According to ML-HSE, interstitial O in Sr6TiO8 (space group Fm-3m) (remark: further charges may be stable) has an E(0/+) - E_VBM of 0.73 eV.
At the ML-HSE level, Se-site F in ordered SiSe1.5S0.5 (space group Cm) (remark: further charges may be stable) shows an E(0/+) - E_VBM of 1.20 eV.
According to ML-HSE, antisite Al on the Ge sublattice in Al4GeO8 (space group C2/m) (remark: further charges may be stable) has an E(0/+) - E_VBM of 0.25 eV.
At the ML-r2SCAN+rVV10 with HSE06 band edges level, Sr-site S in Sr6MgCd2Sb6 (space group P-3) (remark: further charges may be stable) shows an E(0/+) - E_VBM of 0.09 eV.